Surrogate-model predictions

estimated HSE06 gives the nearest-neighbour pair of Si on the Ga sublattice and substitutional Y on the Ga site in wurtzite GaN [P63mc] a binding energy for E_F pinned at the conduction band's bottom of 0.14 eV.
ML-HSE06 gives the N_C-Cl_i pair in cubic diamond (C) a binding energy when E_F lies at the valence band's top of -0.22 eV.